Estimated by a model fitted to DFT

[surrogate HSE06] 4H-SiC (P63mc), substitutional Al on the Si site directly beside an interstitial F atom (remark: shallow levels aren't counted): thermodynamic 0/-2 level above the valence band = 1.59 eV
[ML-HSE06] h-BN (P63/mmc), C_N substitutional defect directly beside Y substituting for B: reaction energy gain for C_N(-1) + Y_B(0) → C_N–Y_B(-1) = 0.16 eV
[ML-estimated HSE06] cubic BAs (F-43m), one C atom in place of a host B atom next to the In-on-B substitution: binding energy (positive if they attract) (C_B(+1) + In_B(0) → C_B–In_B(+1)) = 0.27 eV
[ML-HSE06] hexagonal La2O3, zirconium replacing a lanthanum atom paired with a cobalt atom at an interstitial site: binding energy (positive if they attract) (Zr_La(+1) + Co_i(-1) → Zr_La–Co_i(0)) = 0.73 eV
[estimated HSE06] HfSiO4 (I41/amd), Na on Si's site next to interstitial Cl (remark: shallow levels aren't counted): -1/-2 thermodynamic level (from VBM) = 2.32 eV
[surrogate HSE06 hybrid DFT] corundum (aluminum(III) oxide), zinc replacing aluminum paired with vanadium in an interstitial position (remark: shallow levels aren't counted): charge-state transition level (2+/+) referenced to the VBM = 2.82 eV
[ML-predicted r2SCAN] GaP (F-43m), Zr migration by the interstitial mechanism, zinc-blende, charge +1: migration barrier = 1.92 eV
[ML-HSE06] diamond, -1 state of mobile interstitial Nb: migration enthalpy = 3.99 eV
[ML-predicted HSE06] bixbyite Y2O3 (Ia-3, no. 206), interstitial vanadium diffusion, q = +3: migration barrier = 1.9 eV
[estimated HSE06] monoclinic HfO2 (P21/c), interstitial N next to substitutional N on the O site: fixed-charge binding energy for N_O(-1) + N_i(+2) → N_O–N_i(+1) = 1.96 eV
[ML-HSE06] GaAs (F-43m), mobile interstitial O in the 0 charge state, zinc-blende: diffusion barrier = 2.09 eV
[surrogate HSE06] silicon, mobile interstitial Ti with charge +2: migration enthalpy = 1.57 eV
[surrogate HSE06] monoclinic ZrO2, nearest-neighbour configuration of the Zn_Zr substitutional defect and a vacancy left by a missing Zr atom: binding energy (attraction positive) for Zn_Zr(-2) + v_Zr(-2) → Zn_Zr–v_Zr(-4) = 0.12 eV
[surrogate r2SCAN] wurtzite GaN, Ta on interstitial sites [0]: migration barrier = 1.31 eV
[ML-HSE06] wurtzite AlN, S on N's site next to Y on Al's site (remark: shallow levels aren't counted): thermodynamic +1/0 level above the valence band = 5.04 eV
[estimated HSE06] beta-Ga2O3, Na_i defect in the first coordination shell of a single Zn atom replacing Ga (remark: shallow levels aren't counted): transition level below conduction band (+1/0) = 3.64 eV
[ML-predicted HSE06] bulk 2H-MoS2, complex of a F atom occupying a S site and a Mg atom occupying a Mo site: pair binding energy (F_S(0) + Mg_Mo(-2) → F_S–Mg_Mo(-2)) = 1.92 eV
[estimated r2SCAN] SrTiO3 (I4/mcm), migration of interstitial tellurium, tetragonal, charge 0: migration barrier = 1.1 eV
[ML-predicted HSE06] HfZrO4 (Pc), first-neighbour pair formed by the Hf vacancy and substitutional Al on the Hf site, an ordered alloy: reaction energy gain for Al_Hf(-1) + v_Hf(-2) → Al_Hf–v_Hf(-3) = 0.65 eV
[surrogate HSE06] Sc2O3, diffusing W interstitials, q = +6, bixbyite: energy barrier for diffusion (excluding formation) = 2.61 eV
[ML-predicted HSE06] 2H-WSe2, 1NN complex of Cl occupying one Se site with Si on the Se sublattice: binding energy of the 0 complex = 0.63 eV
[estimated HSE06] β-Si3N4, nearest-neighbour configuration of the La-on-Si substitution and the Fe_i defect (remark: shallow levels aren't counted): ε(0/-1) − E_V = 3.8 eV
[ML-estimated r2SCAN] Ru, Cd_Ru + V_Ru complex, hcp: activation energy for migration = 2.46 eV
[ML-r2SCAN] TiO2, Y_Ti bound to a nearest-neighbour Ti vacancy in the -5 charge state, anatase: migration barrier = 2.23 eV